Formula & Symmetry & Theory & Formation energy per atom [eV per atom] \\
\hline
UNb2O7 & Cmcm & ML-r²SCAN+U & -3.1 \\